# Neural-network predictions for real and hypothetical materials (not first-principles results)

ML-r2SCAN+U+rVV10 run on (110)-oriented La3CrO6 surface (space group P2/m, No. 10) finished: E_vac − E_VBM = 3.7 eV
ML-r2SCAN run on a-SiO2 with a Pb overlayer (remark: a learned potential made the glass; this method failed a lab check) finished: WF_eff = 3.9 eV
ML-r2SCAN+U run on Y2NbO5 (space group C2/c, No. 15), niobium–yttrium anti-site defect pair, charge: 0 finished: swap energy ΔE_swap for two nearby atoms = 1.6 eV
ML-r2SCAN+rVV10 run on non-crystalline B2O3-SiO2-ZrO2 (molar ratio 29:47.7:23.2) (remark: a learned potential made the glass) finished: tensile modulus = 51 GPa
ML-DD-RSH-CAM with spin-orbit coupling run on LuAgO2 (space group P6_3/mmc, No. 194) finished: estimated Eg = 4.6 eV
ML-r2SCAN+rVV10 with HSE06 band edges run on monolayer SnS2 on Mo(110) (remark: this method failed a lab check) finished: electron barrier height = 1.0 eV
ML-r2SCAN run on (001)-oriented TiGaPt2 surface (space group P4/mmm, No. 123) finished: work function φ = 4.2 eV
ML-r2SCAN run on K3NaMo2O8 (space group C2/c, No. 15) finished: electron effective mass m* = 6 m0
ML-r2SCAN run on La4Ag3Zn (space group Pmm2, No. 25), neutral zinc vacancy (VZn), under zinc-rich conditions finished: energy of formation = 1.0 eV
an ML model of the study of adsorption in HSE06+D4 (starting from r2SCAN's structures) run on (110)-oriented zinc-blende HgTe surface finished: ΔE_S* (HSE06+D4) = 0.8 eV
ML-r2SCAN+rVV10 run on P3121 BeF2(10-10) on P-6m2 GaSe(0001) (remark: this method failed a lab check) finished: ideal work of separation (W_sep) = 0.2 J m-2
ML-HSE06 run on MgZnSnO4 (space group Cc) finished: high-frequency dielectric constant ε∞ = 3.5
ML-r2SCAN+rVV10 run on (10-11)-oriented RbAg2 surface (space group P6/mmm, No. 191) finished: specific surface energy = 0.4 J m-2
ML-r2SCAN run on ThMn2AlGe (space group I4mm, No. 107), aluminum–germanium anti-site defect pair, charge: 0 finished: swap energy ΔE_swap for two nearby atoms = 0.4 eV
ML-r2SCAN run on (10-10)-oriented MgS surface (space group P6_3mc, No. 186), from the bulk band edges finished: E_vac − E_VBM = 6.8 eV
ML-r2SCAN run on Ca2YAu3 (space group Cmmm, No. 65) finished: plasma frequency ωp = 5.4 eV
ML-r2SCAN run on ScIn2C15 (space group P4/nbm, No. 125) finished: plasma frequency ωp = 3.9 eV
ML-r2SCAN run on (100)-oriented Sr3LaTi4AsO11 surface (space group P2_1, No. 4) finished: specific surface energy = 1.0 J m-2
ML-r2SCAN with HSE06's shift run on non-crystalline Si0.62B0.27Al0.11O1.41N0.27 (remark: a learned potential made the glass; this method failed a lab check) finished: estimated Tauc band gap = 6.1 eV
ML-r2SCAN run on CdIn4P4Se (space group R3m, No. 160) finished: lattice contribution to the thermal conductivity at 300 K (directional average, single isotope per element, r2SCAN + BTE) = 15 W/(m K)
ML-HSE06+SOC run on interface of ZnO with InAlN (18.75% In) grown on ZnO(10−10) (remark: this method failed a lab check) finished: valence band discontinuity ΔEv (positive if higher in the first layer) = 0.3 eV
ML-HSE06 with spin-orbit coupling where it matters run on Al4SnSb2Te (space group Cmc2_1, No. 36) finished: electron effective mass m* = 0.4 m0
ML-r2SCAN+rVV10 with HSE06 band edges run on RuAl(110) on BaWO4(001) (scheelite structure) finished: electron barrier height = 2.0 eV
ML-HSE06+SOC run on interface of InSb with In0.6875Ga0.3125As0.25P0.75 grown on In0.535Al0.465As(001) (remark: this method failed a lab check) finished: valence band discontinuity ΔEv (positive if higher in the first layer) = 1.4 eV